About these data: all values are estimated by a machine-learned model of the named method and are neither calculated nor measured. Some random noise has been added.

When a complex of a niobium interstitial and aluminum on a lattice site (Nb<sub>i</sub>–Al<sub>Si</sub>) in elemental silicon (Si) is treated with surrogate HSE06, the complex binding energy (neutral defects, positive if bound) is about 1.7 eV.
For Co at an interstitial site next to Ru at an interstitial site in zincblende Si0.5Ge0.5 (ordered arrangement of the alloy atoms), the binding energy Eb for neutral pair from neutral constituents (positive = bound) at the surrogate HSE06 level of theory is 0.7 eV.
For F on Si's site next to interstitial Ag in zinc-blende SiGe (F-43m, an ordered alloy), the E_bind (> 0 is attractive) for neutral defects expected from surrogate HSE06 is 2.1 eV.
[surrogate HSE06] The binding energy (positive if they attract) (between neutral defects) for Fᵢ-Crᵢ in Si-I is about 0.6 eV.
Modelling Mn at an interstitial site neighboring a substitutional Mo dopant in α-germanium with surrogate HSE06, one finds that the E_b (energy cost of separating the pair) for neutral pair from neutral constituents is 2.2 eV.
The surrogate HSE06 interstitial trapping energy for Si containing the Pd_i defect attached to a monovacancy with one Bi substituted in its first shell (remark: all defects neutral) is about 3.4 eV.
The surrogate HSE06 prediction for the binding energy (neutral defects, energy cost of separating the pair) of As on Ge's site next to interstitial Nb in zinc-blende SiGe (F-43m, an ordered alloy) is 0.5 eV.
Q: What is the surrogate HSE06 binding energy (positive if they attract) (between neutral defects) for substitutional scandium neighboring substitutional indium in Si-I? A: 0.6 eV.
Applied to a single Te2AlV defect in silicon (remark: all defects neutral), surrogate HSE06 gives the total cluster binding energy as 7.0 eV.
For one Ag atom in an interstitial position attached to a monovacancy with three Ge substituted in its first shell in silicon, the trapping energy (energy released when the neutral cluster binds one more neutral interstitial) at the surrogate HSE06 level of theory is 4.4 eV.
Density functional theory with surrogate HSE06 puts the pair binding energy for neutral pair from neutral constituents (energy released on pairing) for a Sb–Ga defect pair (Sb_Ge–Ga_Si) in zinc-blende SiGe (ordered arrangement of the alloy atoms) at 1.8 eV.
The entry for a Cd-for-Si substitution adjacent to a Ta-for-Si substitution (Cd_Si–Ta_Si) in zinc-blende SiGe (long-range-ordered alloy) records the surrogate HSE06 binding energy (neutral pair from neutral constituents, energy released on pairing) as 1.2 eV.
Surrogate HSE06 | a Co–Ti defect pair (Co_i–Ti_i) in Si | association energy (positive if bound) for neutral defects | about 1.40 eV
The sequential binding energy (energy with which the preformed neutral cluster holds one further neutral interstitial) for an interstitial Pt atom bound to a monovacancy with four In substituted in its first shell in Ge, according to surrogate HSE06, is about 1.4 eV.
